# ML estimates for real and hypothetical materials (not first-principles results)

Q: What does ML-r2SCAN meta-GGA give for trigonal Sc2Pd3V in P-3m1?
A: The E_f is -0.69 eV atom⁻¹.

Q: What does ML-r2SCAN with HSE06 band edges give for the Sc5Sn3/4H-SiC(0001) contact (remark: this method failed a lab check)?
A: The n-type SBH is 1.14 eV.

Q: What does ML-r2SCAN meta-GGA give for LaCrO3 in I-4m2?
A: The ion-clamped dielectric constant (r²SCAN) is 5.50.

Task: estimate the ML-r2SCAN meta-GGA result for a (110)-oriented cubic BTaIr2 surface in Fm-3m.
Answer: work function Φ 4.66 eV

Task: estimate the ML-r2SCAN meta-GGA result for tetragonal HfRh4Zn2Sn in P4/mmm.
Answer: predicted band gap 0.00 eV

Task: estimate the ML-r2SCAN meta-GGA result for orthorhombic Sc3Hf2Sn3 in Pnma.
Answer: E_f -0.58 eV atom⁻¹

Task: estimate the ML-r2SCAN+rVV10 result for a (10-10)-oriented hexagonal Ba6Al7GeBi3Se17 surface in P6_3/mmc (from the bulk band edges).
Answer: ionization potential (IP) 4.29 eV

Q: What does ML-r2SCAN meta-GGA give for the crystalline Hf3WC4–a-SiO2 interface (remark: a learned potential made the glass)?
A: The unrelaxed work of separation is 1.07 J/m2.

Task: estimate the ML-r2SCAN meta-GGA result for the NiPd–a-HfO2 interface, interfacial oxygen 7 nm⁻² (remark: a learned potential made the glass).
Answer: unrelaxed work of separation 2.37 J/m2

Q: What does ML-r2SCAN+rVV10 give for amorphous Ge25Te16Se45S14 (remark: a learned potential made the glass)?
A: The formation energy relative to the pure elements is -0.14 eV atom⁻¹.

Q: What does ML-r2SCAN+U give for triclinic WHf2O6 in P-1?
A: The shear modulus μ is 115 GPa.

Task: estimate the ML-HSE06 + spin-orbit coupling result for the Al0.6875Ga0.3125As0.6875P0.3125/In0.125Al0.875P interface, pseudomorphic on GaAs(001) (remark: this method failed a lab check).
Answer: valence band discontinuity ΔEv (positive if higher in Al0.6875Ga0.3125As0.6875P0.3125) 0.38 eV